a film of RbSmO₂(101̄4) on ZnSe(110) was studied in ML-r2SCAN+rVV10 with HSE06 band edges (remark: 4f levels left out), where its valence band discontinuity ΔE_v (positive if higher in the film) equals -0.6 eV.
Within ML-r2SCAN meta-GGA, Os in Pd at 400 K is found to have a free energy of grain boundary segregation of -0.2 eV.
FeAg₂Al₄ (space group Im3̄m) was studied in ML-r2SCAN meta-GGA, where its shear modulus equals 52 GPa.
Ba7Er14Mn2P2S35 (space group Pmc21) was studied in ML-HSE06 hybrid DFT, where its high-frequency dielectric constant equals 6.1.
a film of KBr(110) on ZrSiO₄(110), coincidence cell 2 was studied in ML-r2SCAN+rVV10 with HSE06 band edges, where its valence band discontinuity ΔE_v (positive if higher in the film) equals 1.4 eV.
Within ML-r2SCAN+D3, non-crystalline Ge₁₆Sb₂₆Se₅₈ (remark: a learned potential made the glass) is found to have an estimated bandgap energy with band tails omitted of 1.5 eV.
An interstitial lithium atom (Liᵢ) in GaTe (space group C2/m) was studied in an ML model of the study of a defect (r2SCAN+rVV10, against HSE06's band edges) (remark: further charges may be stable), where its E_f(defect) at E_F = (E_V + E_C)/2 for the most favorable chemical potentials equals 0.7 eV.
Cs₂K₂Sr₁₂Si₃HgAs₁₄ (space group R3̄m) was studied in ML-HSE06 hybrid DFT, where its estimated E_gap equals 1.2 eV.